La2Y3As25 (space group R-3m) by ML-r2SCAN → cohesion energy 3.63 eV atom⁻¹
Li$_5$AlO$_4$ (pentalithium aluminate) (space group Pbca, #61), nickel substituting for aluminum (NiAl), in the growth that favours it most by ML-r²SCAN with HSE06 band edges (remark: further charges may be stable) → formation energy in the +1 charge state with the Fermi level at the valence band maximum -0.63 eV